Values estimated by a neural network for possibly hypothetical materials (not simulated directly):

Calculations on the CaIn2P2 (0001)/Tl2PtCl6 (111) interface with ML-r²SCAN+rVV10 with HSE06 band edges yield a valence offset (film less substrate) of 2.0 eV.
With ML-r²SCAN+rVV10 with HSE06 band edges, we obtain for the cubic ZnS (110)/BeSe (100) interface a valence offset (film less substrate) of -0.8 eV.